# Output of a DFT surrogate for materials that may not exist (not first-principles results)

KLi2GdI4Br2 (space group Pma2) / ML-r2SCAN+rVV10 / hole density of states mass 1.98 m_e
rhombohedral Sr<sub>7</sub>ZrSi<sub>6</sub>O<sub>21</sub> (space group R-3) / ML-r²SCAN / hole density of states mass 11.8 m_e
monoclinic Na<sub>3</sub>Mn<sub>2</sub>SbO<sub>6</sub> (space group C2/m) / ML-r2SCAN+U / hole density of states mass 11.6 m_e
SrCrO4 (space group C2/m) / ML-r²SCAN / hole density of states mass 9.9 m_e
Ba₂MnWO₆ (barium manganese tungstate) (space group R3) / ML-r2SCAN+U / hole density of states mass 10.9 m_e
rhombohedral Mn<sub>4</sub>CrF<sub>10</sub> (space group R-3m) / ML-r2SCAN+U / hole density of states mass 11.7 m_e
triclinic Li<sub>5</sub>NbO<sub>5</sub> (space group P-1) / ML-r²SCAN / hole density of states mass 7.2 m_e
rhombohedral La<sub>2</sub>Ti<sub>4</sub>O<sub>11</sub> (space group R3c) / ML-r²SCAN / hole density of states mass 7.2 m_e
orthorhombic CsGd<sub>2</sub>F<sub>7</sub> (space group Cmmm) / ML-r²SCAN / hole density of states mass 14.5 m_e
cubic CsRbGe<sub>2</sub> (space group Im-3m) / ML-r²SCAN / hole density of states mass 3.25 m_e
monoclinic La<sub>4</sub>Ti<sub>3</sub>O<sub>8</sub>Te<sub>4</sub> (space group C2) / ML-r²SCAN / hole density of states mass 1.67 m_e
C4S4 (space group C2/c) / ML-r2SCAN+rVV10 / hole density of states mass 3.51 m_e
La2TiPdO6 (space group P21) / ML-r2SCAN+U / hole density of states mass 6.5 m_e
ordered Cs₀.₅Na₀.₅Cl (space group R-3m, #166) / ML-r2SCAN+rVV10 / hole density of states mass 7.5 m_e
orthorhombic C<sub>2</sub>H<sub>14</sub>N<sub>6</sub>O<sub>6</sub>Sb<sub>2</sub>Zn (space group Fdd2) / ML-r2SCAN+rVV10 / hole density of states mass 8.0 m_e
orthorhombic CH<sub>5</sub>N<sub>5</sub>O (space group Fdd2) / ML-r2SCAN+rVV10 / hole density of states mass 10.8 m_e
rhombohedral FrRb<sub>2</sub>Ag<sub>3</sub>Bi<sub>2</sub> (space group R-3m) / ML-r2SCAN+rVV10 / hole density of states mass 2.68 m_e
orthorhombic LiSr<sub>2</sub>HoS<sub>5</sub> (space group Cmc2<sub>1</sub>) / ML-r²SCAN / hole density of states mass 1.68 m_e
triclinic K<sub>2</sub>TaNbSi<sub>8</sub>W<sub>2</sub>N<sub>16</sub> (space group P-1) / ML-r²SCAN / hole density of states mass 3.39 m_e
tetragonal FrAl<sub>2</sub>SbTe<sub>2</sub> (space group P-4m2) / ML-r²SCAN / hole density of states mass 1.83 m_e
triclinic C<sub>10</sub>H<sub>6</sub>CoN<sub>6</sub>O<sub>8</sub> (space group P-1) / ML-r2SCAN+rVV10 / hole density of states mass 12.2 m_e
orthorhombic CsPTeS<sub>2</sub> (space group Immm) / ML-r2SCAN+rVV10 / hole density of states mass 2.25 m_e
tetragonal ZnPtWO<sub>6</sub> (space group P4<sub>2</sub>nm) / ML-r²SCAN / hole density of states mass 7.1 m_e
rhombohedral CsNPo<sub>2</sub> (space group R-3m) / ML-r2SCAN+rVV10 / hole density of states mass 2.13 m_e